Estimated by a model fitted to DFT

ML-estimated r²SCAN+rVV10 predicts that TiAl3(101) on top of LaSn3(100) has a work of separation (WoS) of 2.4 J/m².
ML-estimated r²SCAN+rVV10 gives LaMg(110) on top of Ag(111) a work of separation (WoS) of 2 J/m².
ML-estimated r²SCAN+rVV10 predicts that Cmc21 Sr2Nb2O7(010) on Pca21 HfO2(110) has a work of separation (WoS) of 1.5 J/m².
ML-estimated r²SCAN+rVV10 predicts that CuSe2(010) on top of TiSi2(010) (Cmcm) has a work of separation (WoS) of 1.8 J/m².
ML-estimated r²SCAN+rVV10 predicts that Pm-3m TlBr(110) on Fm-3m CaF2(110) has a work of separation (WoS) of 0.7 J/m².
ML-estimated r²SCAN+rVV10 predicts that Pd20Te7(11-20) on top of Tc(0001) has a work of separation (WoS) of 3.6 J/m².
ML-estimated r²SCAN+rVV10 predicts that ZrN(100) on top of Li(100) has a work of separation (WoS) of 1.5 J/m².
ML-estimated r²SCAN+rVV10 predicts that MoN(11-20) on top of RbAu(110) (remark: this method failed a lab check: work of separation) has a work of separation (WoS) of 1.3 J/m².
ML-estimated r²SCAN+rVV10 gives TaB(001) on top of Re(10-11) a work of separation (WoS) of 5.8 J/m².
ML-estimated r²SCAN+rVV10 gives hexagonal NbN(10-10) on top of Nb3Pt(110) a work of separation (WoS) of 4.2 J/m².
ML-estimated r²SCAN+rVV10 gives Al(100) on top of AlSb(110) (remark: this method failed a lab check: work of separation) a work of separation (WoS) of 1 J/m².
ML-estimated r²SCAN+rVV10 gives NiSb2(010) on top of NbRh3(100) a work of separation (WoS) of 3 J/m².
ML-estimated r²SCAN+rVV10 predicts that TaB(001) on top of YAg(110) has a work of separation (WoS) of 3 J/m².
ML-estimated r²SCAN+rVV10 predicts that P63mc ZnO(11-20) on P-31m BaSb2O6(10-12) has a work of separation (WoS) of 1.3 J/m².
ML-estimated r²SCAN+rVV10 gives the Ta2C(01−12)–Hf(0001) interface (remark: this method has passed no lab check, and failed one on pairs that react) an interfacial cleavage energy of 4 J/m².
ML-estimated r²SCAN+rVV10 predicts that the InTaO4(−111)–Ta(110) interface (remark: this method failed a lab check: a work of adhesion's change between two substrates) has an interfacial cleavage energy of 2.7 J/m².
ML-estimated r²SCAN+rVV10 predicts that MgAu(100) on top of ZrMo2(100) has a work of separation (WoS) of 3.2 J/m².
ML-estimated r²SCAN+rVV10 predicts that FePt(101) on top of Pd2Si(11-21) has a work of separation (WoS) of 3.5 J/m².
ML-estimated r²SCAN+rVV10 gives Ta(100) on top of Ge(100) (remark: this method failed a lab check: work of separation) a work of separation (WoS) of 3.4 J/m².
ML-estimated r²SCAN+rVV10 gives the MoO3(100)–AgMg(110) interface (remark: this method failed a lab check: a work of adhesion's change between two substrates) an interfacial cleavage energy of 2.1 J/m².
ML-estimated r²SCAN+rVV10 gives NiMnSb(110) on top of TiSi2(010) (Fddd) a work of separation (WoS) of 2.4 J/m².
ML-estimated r²SCAN+rVV10 gives LaPd3(100) on top of TiSi2(010) (Cmcm) a work of separation (WoS) of 3.7 J/m².
ML-estimated r²SCAN+rVV10 predicts that V6Si5(011) on top of NaInS2(10-14) (remark: this method failed a lab check: work of separation) has a work of separation (WoS) of 1.3 J/m².
ML-estimated r²SCAN+rVV10 gives BaWO4(001) on top of PrScO3(001) a work of separation (WoS) of 1.1 J/m².